Estimated by a model fitted to DFT

hexagonal Re (10-10) grown on trigonal Ni₂In₃ (10-10) by surrogate r2SCAN+rVV10 -> work of interfacial separation 4.18 J m⁻²
Pm-3m NbIr3(100) on I-4 Cu2ZnSnSe4(100) by surrogate r2SCAN+rVV10 (remark: this method failed a lab check: work of separation) -> work of interfacial separation 3.15 J m⁻²
cubic PrB₆ (111) grown on bcc Li (111) by surrogate r2SCAN+rVV10 -> work of interfacial separation 1.56 J m⁻²
cubic YbHg (110) grown on C49 ZrSi₂ (010) by surrogate r2SCAN+rVV10 -> work of interfacial separation 2.35 J m⁻²
hexagonal Sr (0001) grown on B2 YAg (100) by surrogate r2SCAN+rVV10 -> work of interfacial separation 1.68 J m⁻²
fcc Au (111) grown on γ′-Cu₃Al (100) by surrogate r2SCAN+rVV10 -> work of interfacial separation 2.85 J m⁻²
orthorhombic ZrPtGe (100) grown on cubic SrTl (110) by surrogate r2SCAN+rVV10 -> work of interfacial separation 2 J m⁻²
orthorhombic YF₃ (010) grown on MoSi2-type OsAl₂ (110) by surrogate r2SCAN+rVV10 -> work of interfacial separation 0.49 J m⁻²
P63/mcm Mn5Ge3(10-10) on Fm-3m HfO2(110) by surrogate r2SCAN+rVV10 (remark: this method failed a lab check: work of separation) -> work of interfacial separation 1.5 J m⁻²
orthorhombic ScSi (010) grown on orthorhombic CoGe₂ (111) by surrogate r2SCAN+rVV10 -> work of interfacial separation 2.19 J m⁻²
CaO (001) with a Sr (111) overlayer by surrogate r2SCAN+rVV10 (remark: this method failed a lab check: a work of adhesion's change between two substrates) -> work of separation (WoS) 0.36 J m⁻²
α-Al (111) grown on AuCu3-type TmIn₃ (100) by surrogate r2SCAN+rVV10 -> work of interfacial separation 1.66 J m⁻²
cubic SrTl (111) grown on fcc Au (110) by surrogate r2SCAN+rVV10 -> work of interfacial separation 2.49 J m⁻²
Pnma CaSnO3(100) on Pm-3m PbTiO3(110) by surrogate r2SCAN+rVV10 -> work of interfacial separation 2.82 J m⁻²
I4/mmm In(101) on Pnma SrCO3(001) by surrogate r2SCAN+rVV10 (remark: this method failed a lab check: work of separation) -> work of interfacial separation 0.42 J m⁻²
orthorhombic Ni₂Ge (100) grown on cubic Laves phase YPt₂ (110) by surrogate r2SCAN+rVV10 -> work of interfacial separation 3.25 J m⁻²
hexagonal NbN (10-10) grown on orthorhombic V₃B₄ (112) by surrogate r2SCAN+rVV10 -> work of interfacial separation 2.98 J m⁻²
hexagonal TiSe (10-10) grown on tetragonal AlInP₂ (100) [zincblende (110)] by surrogate r2SCAN+rVV10 (remark: this method failed a lab check: work of separation) -> work of interfacial separation 0.61 J m⁻²
orthorhombic YF₃ (010) grown on spinel MgSc₂S₄ (110) by surrogate r2SCAN+rVV10 -> work of interfacial separation 0.5 J m⁻²
fcc Cu (100) grown on tetragonal Nb₅Ge₃ (211) by surrogate r2SCAN+rVV10 -> work of interfacial separation 3.27 J m⁻²
Fm-3m Co2MnSi(110) on P6/mmm LaZn5(0001) by surrogate r2SCAN+rVV10 -> work of interfacial separation 3 J m⁻²
Fddd TiGe2(010) on I41md NbAs(001) by surrogate r2SCAN+rVV10 -> work of interfacial separation 3.6 J m⁻²
R-3c Zr3O(0001) on Im-3m V(100) by surrogate r2SCAN+rVV10 -> work of interfacial separation 4 J m⁻²
Fm-3m Au(100) on P4/mmm MnGa(001) by surrogate r2SCAN+rVV10 -> work of interfacial separation 3.54 J m⁻²
tetragonal W₅Si₃ (110) grown on cubic BeS (110) by surrogate r2SCAN+rVV10 (remark: this method failed a lab check: work of separation) -> work of interfacial separation 1.29 J m⁻²
tetragonal TiSb₂ (101) grown on tetragonal BaWO₄ (101) by surrogate r2SCAN+rVV10 (remark: this method failed a lab check: work of separation) -> work of interfacial separation 0.73 J m⁻²
tetragonal Mo₃B₂ (110) grown on fcc Cu (100) by surrogate r2SCAN+rVV10 -> work of interfacial separation 4.2 J m⁻²
α-Ti₃AlC₂ (0001) grown on tetragonal NdOBr (001) by surrogate r2SCAN+rVV10 (remark: this method failed a lab check: work of separation) -> work of interfacial separation 0.91 J m⁻²
rhombohedral HgIn (10-14) grown on tetragonal ZrS (001) by surrogate r2SCAN+rVV10 -> work of interfacial separation 0.82 J m⁻²
rhombohedral Bi₄Se₃ (0001) grown on ε-GaSe (0001) by surrogate r2SCAN+rVV10 (remark: this method failed a lab check: work of separation) -> work of interfacial separation 0.25 J m⁻²
CsCl-type TlCl (110) grown on tetragonal Cu₂ZnGeSe₄ (001) by surrogate r2SCAN+rVV10 -> work of interfacial separation 0.51 J m⁻²
tetragonal RbAgO (110) grown on tetragonal Bi₂O₂Se (112) by surrogate r2SCAN+rVV10 -> work of interfacial separation 0.56 J m⁻²